formula, space group, system, method, activation energy for migration [eV]
triclinic CaNi9O17Si3Sr, "P-1, No. 2", "vacancy-mediated strontium self-diffusion, ion charge: 2, path: the easiest", ML-r²SCAN on a learned potential's paths, 2.5